Properties predicted by machine learning.

We ran ML-r2SCAN+rVV10 on Cu3Se2O6Cl2 (2L) (remark: this method failed a lab check) and found that its W_sep is 0.27 J m-2.
When OsOI2 (2L) is calculated with ML-r2SCAN+rVV10 (remark: this method failed a lab check), the W_sep is 0.30 J m-2.
When AlGeTe3 (2L) is calculated with ML-r2SCAN+rVV10 (remark: this method failed a lab check), the W_sep is 0.25 J m-2.
We ran ML-r2SCAN+rVV10 on TaS2Br2 (2L) (remark: this method failed a lab check) and found that its W_sep is 0.22 J m-2.
When SiP (2L) is calculated with ML-r2SCAN+rVV10 (remark: this method failed a lab check), the W_sep is 0.25 J m-2.
We ran ML-r2SCAN+rVV10 on bilayer HfNBr (remark: this method failed a lab check) and found that its W_sep is 0.25 J m-2.
We ran ML-r2SCAN+rVV10 on VOF3 (2L) (remark: this method failed a lab check) and found that its W_sep is 0.23 J m-2.
We ran ML-r2SCAN+rVV10 on Mg2Al2Se5 (2L) (remark: this method failed a lab check) and found that its W_sep is 0.24 J m-2.